Estimated by a model fitted to DFT

According to estimated r2SCAN, Cl_N with a neighbouring V_N with charge -1 in bulk hexagonal BN has a migration barrier of 5.69 eV. At the surrogate r2SCAN level, Ni migration by the interstitial mechanism in ZrO2 (P42/nmc) (tetragonal, charge +2) shows a rate-limiting migration barrier of 2.25 eV. At the ML-HSE06 level, B_Ga bound to a nearest-neighbour Ga vacancy in charge state -1 in GaSb (F-43m) (zinc-blende) shows a migration barrier of 2.1 eV. At the ML-HSE06 level, vacancy-assisted Zr on Be sites (with V_Be) [-2] in BeO (wurtzite) shows a migration barrier of 2.38 eV.